Machine-learned estimates follow: all values approximate what the named method would give, and none is a calculation or measurement. Some random noise has been added.

With exchange and correlation described by ML-estimated r2SCAN+rVV10, the impurity-modified work of separation for an interface holding a sheet density of 1.0e15 Cl atoms per cm² between CuAu (101) and tetragonal zirconia-type HfO₂ (101) (remark: this method failed a lab check: a work of adhesion's change between two substrates) is 0.6 J m⁻².
In the ML-estimated r2SCAN meta-GGA description of a layer of Sn (100) on a substrate of V-terminated V₂AlC (0001) with C at 1 monolayer coverage sandwiched between them (remark: not checked against measurements), the separation energy per unit area (after relaxation, impurity kept on the side that minimizes the energy) is about 1.3 J m⁻².
Our ML-estimated r2SCAN+rVV10 estimate of the relaxed separation work for an overlayer of Au (111) on PdCoO₂ (01-12) with Cl at a dose of 1.0e15 cm^-2 at the buried interface (remark: this method has passed no lab check, and failed one on pairs that react) is 1.2 J m⁻².
The predicted relaxed film-substrate work of separation for the Pd (001)/ZnO (10-10) stack with O impurities at 6.0e14 cm⁻² between the layers (remark: this method failed a lab check: a work of adhesion's change between two substrates), using ML-estimated r2SCAN+rVV10, is 1.3 J m⁻².
In the case of the Ni (111)/AlN (10-10) interface after the addition of H at a dose of 9.7e14 cm^-2 (remark: not checked against measurements), the relaxed work of separation (cost per unit area of detaching the film, with the impurity on the more favourable face) from ML-estimated r2SCAN meta-GGA is about 1.30 J m⁻².
ML-estimated r2SCAN meta-GGA predicts the bulk-to-interface segregation energy for C on the Si sublattice placed at the YGe-on-Si (111) interface (remark: an idealized interface) to be -1.1 eV.
Question: For Nb at an interstitial site at the interface that SiGe (110) forms with V (remark: an idealized interface), what is the energy of segregation (dopant at the optimal interface site minus dopant in the semiconductor) in ML-estimated r2SCAN meta-GGA? Answer: -2.67 eV.
Result for the In (101)/Mo₂C (111) boundary decorated with H at 1.10 monolayer coverage (remark: this method has passed no lab check, and failed one on pairs that react), ML-estimated r2SCAN+rVV10 level, relaxed separation work (lower of the values for leaving the impurity on the film or on the substrate): about 1.1 J m⁻².
At the ML-estimated r2SCAN meta-GGA level, the bulk-to-interface transfer energy (dopant energy at the best interface site minus that in the semiconductor) for the CoSi₂ (fluorite type)/Si (110) interface with one N atom in place of a host Si atom (remark: an idealized interface) is -1.3 eV.
The short answer is that the ML-estimated r2SCAN meta-GGA dopant segregation energy (positive if the dopant prefers the semiconductor interior to every interface site) for the FeB₄/Si (110) interface with Be on the Si sublattice (remark: an idealized interface) is about -1.9 eV.
We consider Y on Si (110) with Ga substituting for Si at the interface (remark: an idealized interface), for which the ML-estimated r2SCAN meta-GGA segregation energy (energy change on moving the dopant from inside the semiconductor to its most stable interface site) is -0.3 eV.
ML-estimated r2SCAN meta-GGA | an interface between V₃Ge and SiGe (110) containing a single N atom replacing Si (remark: an idealized interface) | bulk-to-interface segregation energy | -2.7 eV
